Machine-learning estimates, not calculations

Q: What does surrogate r2SCAN+rVV10 give for TaIr3(100) on a lanthanum monosulfide (100) substrate?
A: The work of separation is 2.76 J/m^2.

Q: What does surrogate r2SCAN+rVV10 give for VIr3(100) on an YPt3(100) substrate?
A: The work of separation is 5.62 J/m^2.

Task: estimate the surrogate r2SCAN+rVV10 result for InGaP2(100) [zincblende (110)] on a Bi2Al4O9(100) substrate.
Answer: work of separation 0.79 J/m^2

Q: What does surrogate r2SCAN+rVV10 give for Fm-3m TiN(100) on C2/m BaBiO3(10-1) (remark: this method failed a lab check: work of separation)?
A: The work of separation is 2.81 J/m^2.

Q: What does surrogate r2SCAN+rVV10 give for silicon(100) on a Cu2CdGeTe4(001) substrate?
A: The work of separation is 1.31 J/m^2.

Q: What does surrogate r2SCAN+rVV10 give for arsenic(0001) on a copper(II) sulfide (0001) substrate?
A: The work of separation is 1.13 J/m^2.

Task: estimate the surrogate r2SCAN+rVV10 result for barium orthostannate (001) on an Ag2SiS3(001) substrate.
Answer: work of separation 0.6 J/m^2

Q: What does surrogate r2SCAN+rVV10 give for ThRh3(111) on a TlAgTe(101) substrate (remark: this method failed a lab check: work of separation)?
A: The work of separation is 1.9 J/m^2.

Q: What does surrogate r2SCAN+rVV10 give for Ta(110) on Ni2B(101) (CuAl2 structure) (remark: this method has passed no lab check, and failed one on pairs that react)?
A: The work of separation is 4.93 J/m^2.

Task: estimate the surrogate r2SCAN+rVV10 result for tantalum monoboride (010) on a zirconium silicon selenide (001) substrate.
Answer: work of separation 2.34 J/m^2

Task: estimate the surrogate r2SCAN+rVV10 result for Pm-3m Ti3AlN(110) on F-43m CdTe(110) (remark: this method failed a lab check: work of separation).
Answer: work of separation 2.03 J/m^2

Q: What does surrogate r2SCAN+rVV10 give for Pm-3m YZn(100) on Pbcn W2C(111)?
A: The work of separation is 3.87 J/m^2.

Q: What does surrogate r2SCAN+rVV10 give for P4/nmm LaCuOS(001) on P42/m PdS(001)?
A: The work of separation is 1.5 J/m^2.

Q: What does surrogate r2SCAN+rVV10 give for R-3m LiPb(01-12) on Fd-3m ScNi2(111)?
A: The work of separation is 2.17 J/m^2.

Task: estimate the surrogate r2SCAN+rVV10 result for Cmcm VB(010) on I4/m Ti4O5(101).
Answer: work of separation 4.08 J/m^2

Task: estimate the surrogate r2SCAN+rVV10 result for P-3m1 Ag2F(10-10) on Pnma GeS(001) (remark: this method failed a lab check: work of separation).
Answer: work of separation 0.7 J/m^2